Machine-learning estimates, not calculations

Task: estimate the estimated r²SCAN+rVV10 result for a film of ZrMo2(100) on palladium(111).
Answer: work of separation (WoS) 5.05 J/m²

Task: estimate the estimated r²SCAN+rVV10 result for Fd-3m Ge(100) on R-3m CdCl2(0001).
Answer: work of separation (WoS) 0.19 J/m²